Estimates for ideal, clean interfaces

Within ML-r²SCAN+rVV10, Ni2Ge(100) [Pnma] on a Sr3BiN(100) [Pm-3m] substrate (remark: this method failed a lab check: work of separation) is found to have an ideal work of separation of 1.55 J/m^2.
Pm-3m HfRu(100) on R-3 Y6WO12(10-11) was studied in ML-r²SCAN+rVV10 (remark: this method failed a lab check: work of separation), where its ideal work of separation equals 2.3 J/m^2.
Within ML-r²SCAN+rVV10, Ni5Ge3(110) [C2] on a BaPdS2(110) [Cmcm] substrate (remark: this method failed a lab check: work of separation) is found to have an ideal work of separation of 1.36 J/m^2.
Within ML-r²SCAN+rVV10, Fm-3m Pt(100) on F-43m CdS(100) (remark: this method failed a lab check: work of separation) is found to have an ideal work of separation of 2.59 J/m^2.
Within ML-r²SCAN+rVV10, the interface between Zn(0001) and LaScO3(001) (orthorhombic perovskite structure) (remark: this method failed a lab check: a work of adhesion's change between two substrates) is found to have an ideal work of separation of 0.87 J/m^2.
Within ML-r²SCAN+rVV10, Mg3Sb2(10-11) [P-3m1] on a BeO2H2(101) [P2_12_12_1] substrate is found to have an ideal work of separation of 0.51 J/m^2.
Within ML-r²SCAN+rVV10, P63/mmc MoSe2(0001) on P42/mnm FeGa3(111) is found to have an ideal work of separation of 0.69 J/m^2.
P63/mmc Dy(10-10) on R-3m Th3N4(0001) was studied in ML-r²SCAN+rVV10 (remark: this method failed a lab check: work of separation), where its ideal work of separation equals 1.94 J/m^2.
RuSb2(110) [Pnnm] on a GaP(110) [F-43m] substrate was studied in ML-r²SCAN+rVV10, where its ideal work of separation equals 0.78 J/m^2.
TiC(100) [Fm-3m] on a Cu2ZnSiS4(010) [Pmn2_1] substrate was studied in ML-r²SCAN+rVV10 (remark: this method failed a lab check: work of separation), where its ideal work of separation equals 0.79 J/m^2.
the interface between W(110) and N-terminated Ta2N(−12−11) (ε-Fe2N structure) was studied in ML-r²SCAN+rVV10 (remark: this method has passed no lab check, and failed one on pairs that react), where its ideal work of separation equals 4.56 J/m^2.
La(0001) [P6_3/mmc] on a ScNi2(111) [Fd-3m] substrate was studied in ML-r²SCAN+rVV10, where its ideal work of separation equals 3.19 J/m^2.
Within ML-r²SCAN+rVV10, the interface between TiAl(101) and Mo2N(100) (anti-anatase structure) (remark: this method has passed no lab check, and failed one on pairs that react) is found to have an ideal work of separation of 3.75 J/m^2.
SrPd5(0001) [P6/mmm] on a Li3Sb(111) [Fm-3m] substrate was studied in ML-r²SCAN+rVV10 (remark: this method failed a lab check: work of separation), where its ideal work of separation equals 2.1 J/m^2.
Within ML-r²SCAN+rVV10, Mg(10-10) [P6_3/mmc] on an InI(111) [Cmcm] substrate (remark: this method failed a lab check: work of separation) is found to have an ideal work of separation of 0.61 J/m^2.
Within ML-r²SCAN+rVV10, V2B3(111) [Cmcm] on a ZrTe3(001) [P2_1/m] substrate is found to have an ideal work of separation of 1 J/m^2.
Within ML-r²SCAN+rVV10, Fm-3m TaC(100) on Fm-3m Co(111) is found to have an ideal work of separation of 3.06 J/m^2.
Within ML-r²SCAN+rVV10, Nb6C5(11-1) [C2/m] on an AlInN2(100) [Pmc2_1] [wurtzite (11-20)] substrate (remark: this method failed a lab check: work of separation) is found to have an ideal work of separation of 2.51 J/m^2.
NbSe3(001) [P2_1/m] on a Mg2Si(110) [Fm-3m] substrate was studied in ML-r²SCAN+rVV10 (remark: this method failed a lab check: work of separation), where its ideal work of separation equals 0.85 J/m^2.
P-3m1 Ho2O2Se(0001) on P41212 SiO2(100) was studied in ML-r²SCAN+rVV10, where its ideal work of separation equals 2.49 J/m^2.
Yb(100) [Fm-3m] on a Cs2ZrCl6(100) [Fm-3m] substrate was studied in ML-r²SCAN+rVV10 (remark: this method failed a lab check: work of separation), where its ideal work of separation equals 0.25 J/m^2.
Within ML-r²SCAN+rVV10, I-4 InPS4(100) on Cmc21 Mg2PN3(100) is found to have an ideal work of separation of 0.49 J/m^2.
Within ML-r²SCAN+rVV10, NbP(001) [I4_1md] on a Pm(0001) [P6_3/mmc] substrate is found to have an ideal work of separation of 3.3 J/m^2.
Within ML-r²SCAN+rVV10, WP2(010) [Cmc2_1] on a Rb2PtS2(001) [Immm] substrate (remark: this method failed a lab check: work of separation) is found to have an ideal work of separation of 0.53 J/m^2.